Output of a DFT surrogate for materials that may not exist:

At the ML-r²SCAN+rVV10 and r²SCAN level, monoclinic Sr9Mg6Ga6Sb3N13 (space group Cm, No. 8) shows a strongest infrared line's intensity of 3030 km/mol.
According to ML-r2SCAN meta-GGA, Ba2Ag3ZnSn4 (space group P-4m2) has a resistivity times mean free path along best axis of 14.8 ×10⁻¹⁶ Ω m².